* K₃La₂YS₆ (C2/m, monoclinic): ML-HSE06 predicted band gap 3.45 eV
* BeAlSbSe (P63mc), (11-20) surface: ML-r²SCAN specific surface energy 0.50 J/m2
* amorphous Si0.8In0.2O1.9 on Ge7Sn: ML-r2SCAN with hybrid band edges (remark: a learned potential made the glass; this method failed a lab check) conduction-edge offset (Si₀.₈In₀.₂O₁.₉ relative to Ge₇Sn) 2.86 eV
* monolayer α-In2Se3 (tetrahedral In down) on Mo(111): ML-r2SCAN+rVV10 with HSE06 band edges (remark: this method failed a lab check) Schottky barrier height for electrons 0.39 eV
* Ba2Zn3Al2 (C2/m): ML-r2SCAN, quasi-harmonic to first order r2SCAN-calculated average linear thermal expansivity at room temperature 18.9 ×10⁻⁶ K⁻¹
* AgCd₂GaSe₄ (Cm, monoclinic), T = 300 K: ML-r2SCAN+rVV10 kL (no isotope scattering) 0.71 W m-1 K-1
* NaSi₂AgSbSe₄ (P3̄1m, trigonal): ML-r2SCAN+rVV10 predicted band gap 0.31 eV
* Ni₂GaAs (Pmn2₁, orthorhombic): ML-r²SCAN predicted band gap 0.00 eV